Estimated by a model fitted to DFT

Pd (100)/IrGe (001) | surrogate r²SCAN+rVV10 | work of separation 3.6 J/m²
ThSe (100)/Cu₂CdSnTe₄ (001) | surrogate r²SCAN+rVV10 (remark: this method failed a lab check: work of separation) | work of separation 1.2 J/m²
V₃Sn (100)/LaNi₂ (110) | surrogate r²SCAN+rVV10 | work of separation 3.2 J/m²
CsCuO (110)/InN (10-10) | surrogate r²SCAN+rVV10 | work of separation 0.7 J/m²
Na (110) deposited on CuAl2-type Ta₂Si (112) | surrogate r²SCAN+rVV10 (remark: this method has passed no lab check, and failed one on pairs that react) | work of separation 1.4 J/m²
Cmcm Hf3AlN(021) on P63/mmc AlTi4N3(0001) | surrogate r²SCAN+rVV10 | work of separation 4.1 J/m²
TbTe (100)/Sm₂O₂S (01-11) | surrogate r²SCAN+rVV10 (remark: this method failed a lab check: work of separation) | work of separation 0.7 J/m²
SrHg (111)/RhSi (111) | surrogate r²SCAN+rVV10 | work of separation 2.2 J/m²
Fe₃Al (100)/VB (010) | surrogate r²SCAN+rVV10 | work of separation 5.7 J/m²
AuSn₄ (001)/Ta₂Ni (110) | surrogate r²SCAN+rVV10 | work of separation 3.3 J/m²
Fm-3m MgS(100) on Pnma TcP3(100) | surrogate r²SCAN+rVV10 | work of separation 0.5 J/m²
TiW (100) [bcc (100)]/YH₂ (111) | surrogate r²SCAN+rVV10 | work of separation 2.3 J/m²
In₄Se₃ (100)/CaS (100) | surrogate r²SCAN+rVV10 | work of separation 0.7 J/m²
CoPt (001)/WP₂ (021) | surrogate r²SCAN+rVV10 | work of separation 4.1 J/m²
MoP (10-10)/CoPt (101) | surrogate r²SCAN+rVV10 | work of separation 3.5 J/m²
Zr₅Te₄ (100)/ZnAl₂Se₄ (001) | surrogate r²SCAN+rVV10 (remark: this method failed a lab check: work of separation) | work of separation 0.6 J/m²
CuAu(101) on ZrO2(110) (polar orthorhombic hafnia structure) | surrogate r²SCAN+rVV10 (remark: this method failed a lab check: a work of adhesion's change between two substrates) | work of separation 1.2 J/m²
Cu (110)/TmIn₃ (110) | surrogate r²SCAN+rVV10 | work of separation 2.6 J/m²
ZrSe₃ (001)/Ca₃PN (110) | surrogate r²SCAN+rVV10 | work of separation 1 J/m²
NiSb₂ (101)/PbSe (110) | surrogate r²SCAN+rVV10 (remark: this method failed a lab check: work of separation) | work of separation 0.7 J/m²
Fm-3m Au(111) on R-3m GeSb2Te4(0001) | surrogate r²SCAN+rVV10 (remark: this method failed a lab check: work of separation) | work of separation 0.7 J/m²
Hf (10-10)/Ni₂Ge (001) | surrogate r²SCAN+rVV10 | work of separation 4.6 J/m²
cubic HfO₂ (110)/SiC (110) (F-43m) | surrogate r²SCAN+rVV10 | work of separation 2.5 J/m²
MgI₂ (0001)/t-ZrO₂ (001) | surrogate r²SCAN+rVV10 | work of separation 0.3 J/m²
HgCdO₂ (100)/SrTe (100) | surrogate r²SCAN+rVV10 | work of separation 1 J/m²
R-3m NaScO2(0001) on P63mc ZnO(0001)B | surrogate r²SCAN+rVV10 | work of separation 2.1 J/m²
R-3c InF3(11-20) on Cmc21 Ge2ON2(100) | surrogate r²SCAN+rVV10 | work of separation 2.4 J/m²